Machine-learning estimates, not calculations

Within estimated HSE06, the C-on-Te substitution and a single S atom replacing Te on neighbouring sites in zinc-blende CdTe (remark: shallow levels aren't counted) is found to have a 0/-2 level relative to the VBM of 0.52 eV.
Indium in place of one aluminum atom beside copper substituting for aluminum in corundum (Al2O3) was studied in ML-HSE06 (remark: shallow levels aren't counted), where its charge transition level (+2/+1) below the conduction band minimum equals 7.98 eV.
Within ML-r2SCAN, the +1 state of the S interstitial in SiC [P63mc] (4H) is found to have a migration barrier of 1.92 eV.
Within surrogate HSE06, a nearest-neighbor pair of a Si_B substitution and a Ga atom occupying a B site in bulk hexagonal BN (remark: shallow levels aren't counted) is found to have a position of the +1/0 level above the VBM of 3.38 eV.
Within ML-HSE06, Hf on Ga's site next to a vacancy of As in ZB GaAs is found to have a charge-conserving binding energy for Hf_Ga(+1) + v_As(+1) → Hf_Ga–v_As(+2) of 0.15 eV.
The N interstitial as a nearest neighbour of substitutional Ba on the Zr site in monoclinic ZrO2 [P21/c] was studied in ML-HSE06 (remark: shallow levels aren't counted), where its +2/+1 level, VBM-referenced equals 1.05 eV.
Interstitial Ta in the +3 charge state in Cu2O [Pn-3m] (cuprite) was studied in ML-predicted HSE06, where its migration barrier equals 0.88 eV.
Cl substituting for F paired with a Si_Ca substitution in fluorite CaF2 was studied in surrogate HSE06 (remark: shallow levels aren't counted), where its +2/0 ionization level above the VBM equals 6.59 eV.
Substitutional Hf on the Ga site next to an empty Ga lattice site in hexagonal GaN was studied in ML-HSE06 (remark: shallow levels aren't counted), where its E(0/-1) − E_VBM equals 1.38 eV.
A nearest-neighbor pair of P in place of one In atom and a Mo_In substitution in bixbyite In2O3 was studied in estimated HSE06 (remark: shallow levels aren't counted), where its transition level above valence band (+4/+3) equals 1.74 eV.
Te in place of one O atom beside Cd at a Si site in α-quartz SiO2 was studied in ML-estimated HSE06, where its binding energy (positive if they attract) (Fermi level at mid-gap) equals 1.88 eV.
Within ML-estimated HSE06, C on Hf's site next to Te on O's site in o-HfO2 [Pca21] is found to have a binding energy for all-neutral constituents of 2.78 eV.